Calculated results with some random noise added

alpha-quartz silica, Cu_{i} / approximate HSE06 / double donor level (+/2+) below Ec 6.28 eV
Si2N2O (disilicon dinitride oxide) (space group Cmc21, no. 36), Al_{Si}-v_{O} associate / approximate HSE06 / transition level (-/+) below Ec 4.31 eV
4H-silicon carbide, Mg_{Si}-Mg_{Si} associate / approximate HSE06 (remark: Mg_Si–Mg_Si can rearrange into a lower defect) / triple acceptor level (3-/2-) below Ec 1.38 eV
α-alumina, Ga_{Al}-O_{i} associate / approximate HSE06 (remark: the host may rearrange around Ga_Al–O_i(+2)) / double donor level (+/2+) below Ec 7.91 eV